Output of a DFT surrogate (not calculations).

Calculations on Ge substituting for As in AsRuV (space group F4̄3m) (in the growth environment that most promotes this defect) with ML-r2SCAN with HSE06 band edges (remark: further charges may be stable) yield a formation energy with Fermi level in mid gap of 0.57 eV.